Estimates, from a fitted model

# ML-estimated band gap [eV]; ML-estimated volume modulus [gigapascals]; ML-estimated formation enthalpy [eV/atom]; ML-estimated highest phonon frequency [wavenumbers]; ML-estimated room-temperature thermal conductivity [W/(m K)]
Ba2GeI6 is 2.58, 18, -1.42, 140, 0.36
Cs0.5K0.5Br is 6.90, 14, -2.07, 110, 1.2
GeAs2H16C6Br2 is 4.09, 9, -0.14, 3000, 1.5
LuFe4Ag3O12 is 0.21, 180, -1.43, 600, 3.8
Bi1.9P0.1YO4F is 3.12, 90, -2.42, 730, 1.2
RuW1.84Mo0.16O8 is 1.52, 100, -1.84, 980, 3.8
KTiAl3S7 is 2.09, 28, -1.45, 530, 1.3
Ge0.04Pb0.96Se0.97S0.03 is 0.25, 51, -0.48, 54, 1.3